Rough figures, taken from calculations and perturbed at random

formula, space group, case, method, remark, result
monoclinic HfO2, -, Lu-on-Hf substitution next to a S-on-O substitution (Lu_Hf–S_O), approximate HSE06, a level of Lu_Hf–S_O may be missing, transition level above valence band (+1/-1) 2.01 eV
α-quartz SiO2, -, B-on-Si substitution (B_Si), approximate HSE06, -, transition level above valence band (+1/0) 0.11 eV
diamond-cubic Ge, -, Al at a substitutional site next to Al at a substitutional site (Al_Ge–Al_Ge), approximate HSE06, -, transition level above valence band (-1/-2) 0.22 eV
HfZrO4, Pc, "C-on-O substitution next to a C-on-O substitution (C_O–C_O), alloy with ordered site occupancy", approximate HSE06, the host may rearrange around C_O–C_O(+8); C_O–C_O(+8) may not be converged; the host may rearrange around C_O–C_O(+6); C_O–C_O(+6) may not be converged; a level of C_O–C_O may be missing, transition level above valence band (+8/+6) 1.87 eV
4H-SiC, P63mc, Al on Si's site next to a vacancy of Si, approximate HSE06, Al_Si–v_Si(-4) may not be converged; Al_Si–v_Si can rearrange into a lower defect, transition level above valence band (-3/-4) 2.76 eV
beta-Ga2O3, C2/m, C on O's site next to F on O's site, approximate HSE06, C_O–F_O(+5) may not be converged; the host may rearrange around C_O–F_O(+3), transition level above valence band (+5/+3) 2.01 eV
alpha-SnO, P4/nmm, F-on-O substitution next to an O vacancy (F_O–V_O), approximate HSE06, -, transition level above valence band (+3/+1) 0.69 eV
rutile SnO2, -, Nb-on-Sn substitution next to an O vacancy (Nb_Sn–V_O), approximate HSE06, at or just beyond a band edge in HSE06, transition level above valence band (+1/0) 3.16 eV
hexagonal La2O3, -, Si-on-La substitution next to an O vacancy (Si_La–V_O), approximate HSE06, -, transition level above valence band (+2/+1) 3.76 eV
cubic Sc2O3, -, oxygen divacancy (V_O–V_O), approximate HSE06, -, transition level above valence band (+3/+2) 3.2 eV
2H-WS2, -, Cl-on-S substitution next to a Mo-on-W substitution (Cl_S–Mo_W), approximate HSE06, -, transition level above valence band (+1/0) 0.38 eV
sapphire (Al2O3), -, O vacancy (V_O), approximate HSE06, -, transition level above valence band (+2/+1) 3.52 eV
zinc-blende BN, -, C-on-B substitution next to an O-on-N substitution (C_B–O_N), approximate HSE06, C_B–O_N(-3) has rearranged away from the named sites; some electrons of C_B–O_N(-3) may be the host's own, transition level above valence band (-1/-3) 5.61 eV
diamond cubic Si, Fd-3m, Au at a substitutional site next to P at a substitutional site (Au_Si–P_Si), approximate HSE06, -, transition level above valence band (0/-1) 0.48 eV
HfSiO4, I41/amd, B-on-Si substitution next to a P-on-Si substitution (B_Si–P_Si), approximate HSE06, -, transition level above valence band (+2/+1) 0.35 eV
zinc-blende GaSb, F-43m, Te-on-Sb substitution next to interstitial H (Te_Sb–H_i), approximate HSE06, the host may rearrange around Te_Sb–H_i(0); at or just beyond a band edge in HSE06, transition level above valence band (+2/0) 0.14 eV